Q: What does ML-r²SCAN+rVV10 give for SnSe2 monolayer in contact with Pt(111)?
A: The unrelaxed work of separation is 1.90 J/m².

Task: estimate the ML-r²SCAN with HSE06's shift result for a-Nb0.69La0.31O2.19 (remark: a learned potential made the glass; this method failed a lab check).
Answer: predicted Tauc gap 4.42 eV

Q: What does ML-DFT-r2SCAN give for LaSc2Al (Cmcm)?
A: The formation energy is -0.22 eV per atom.

Task: estimate the ML-DFT-r2SCAN result for SrO2 (Immm).
Answer: electronic permittivity 2.95

Task: estimate the ML-DFT-r2SCAN result for Ti3NbN4 (Amm2).
Answer: predicted band gap 0.00 eV

Task: estimate the ML-DFT-r2SCAN result for a (11-20)-oriented surface of Li2Ir3In2 (R3m).
Answer: surface energy 1.44 J/m²

Task: estimate the ML-r²SCAN+rVV10 result for a-Co79H6N15 (2.498 g/cm3) (remark: a learned potential made the glass).
Answer: formation energy 0.29 eV/atom

Task: estimate the ML-DFT-r2SCAN result for a (112)-oriented surface of TiMoSi4 (C2/m).
Answer: work function 4.30 eV